All values below are estimates from a machine-learned model of what the named method would give, not calculations or measurements. Some random noise has been added.

With ML-HSE06, the neutral binding energy (referenced to the two isolated neutral defects, positive if pairing is favoured) for the Co interstitial directly beside the Mn-on-Ge substitution in SiGe (F-43m) is 1.8 eV.
The table lists the ML-HSE06 neutral-pair binding energy for a complex of interstitial Au and the Pt interstitial at nearest-neighbour separation in germanium as 1.1 eV.
Turning to wurtzite-type GaN(10-10) coated with Ta(110), with an amount of Cl equivalent to 0.89 ML at the boundary (remark: not checked against measurements), the ML-r2SCAN film-substrate work of separation (including relaxation, with the impurity remaining on the surface where it is more stable) amounts to 0.31 J/m2.
According to ML-HSE06, the neutral-pair binding energy (positive when the pair is more stable than its separate neutral parts) for the first-neighbour pair formed by the Pd_Al substitutional defect and an extra vanadium atom between lattice sites in α-Al2O3 equals 3.58 eV.
The interstitial trapping energy (energy before capture minus energy after, neutral charge states throughout) obtained with ML-HSE06 for the complex formed when an interstitial Au atom joins a vacancy with two P on neighbouring lattice sites in Si (Fd-3m) is 4.9 eV.
With exchange and correlation described by ML-HSE06, the pairing energy (isolated neutral defects minus neutral pair, positive if bound) for one Zn atom in an interstitial position and the Pt_i defect in adjacent positions in the zinc-blende InP lattice is about 1.03 eV.
The relaxed separation work (lower of the values for leaving the impurity on the film or on the substrate) that ML-r2SCAN assigns to the Ag(001)/WSi2(001) (molybdenum disilicide structure) boundary decorated with 8.7 Zr atoms per square nanometre (remark: not checked against measurements) is about 2.43 J/m2.
In this work, the interstitial trapping energy (energy before capture minus energy after, neutral charge states throughout) for the complex formed when an extra Pt atom between lattice sites joins a monovacancy with one Be substituted in its first shell in Ge (Fd-3m) at the ML-HSE06 level is about 3.9 eV.
